These calculated values have been blurred a little, so none is exact

We ran approximate HSE06 on the Bi_Si-F_i complex in silicon and found that its charge-conserving binding energy for Bi_Si(+1) + F_i(+1) → Bi_Si–F_i(+2) is -0.21 eV.
When the first-neighbour pair formed by F at a site normally held by O and the Zr-on-Hf substitution in m-HfO2 is calculated with approximate HSE06, the pair binding energy (F_O(0) + Zr_Hf(0) → F_O–Zr_Hf(0)) is 0.22 eV.
When the As monovacancy directly beside an empty Al lattice site in zinc-blende AlAs is calculated with approximate HSE06 (remark: v_Al can rearrange into a lower defect), the pair binding energy at total charge -2 is 2.71 eV.
We ran approximate HSE06 on the B_Ge-Sb_Ge pair in germanium and found that its pair binding energy at total charge 0 is 0.46 eV.